- TiS$_2$/1L WSi$_2$N$_4$: ML-r²SCAN+rVV10 work of adhesion W$_{adh}$ for rigid separation 0.30 J m-2
- Pt(110)/1L SnSe: ML-r²SCAN+rVV10 work of adhesion W$_{adh}$ for rigid separation 3.30 J m-2
- CoSi$_2$(111)/1L PtS$_2$: ML-r²SCAN+rVV10 work of adhesion W$_{adh}$ for rigid separation 0.58 J m-2
- monolayer InSe on ZrSiTe: ML-r²SCAN+rVV10 work of adhesion W$_{adh}$ for rigid separation 0.26 J m-2
- VTe$_2$/1L BiOCl: ML-r²SCAN+rVV10 work of adhesion W$_{adh}$ for rigid separation 0.22 J m-2
- Pb(100)/1L ZrS$_3$: ML-r²SCAN+rVV10 work of adhesion W$_{adh}$ for rigid separation 0.36 J m-2
- Td-MoTe$_2$/1L WSi$_2$N$_4$: ML-r²SCAN+rVV10 work of adhesion W$_{adh}$ for rigid separation 0.27 J m-2
- IrTe$_2$/1L MoSe$_2$: ML-r²SCAN+rVV10 work of adhesion W$_{adh}$ for rigid separation 0.32 J m-2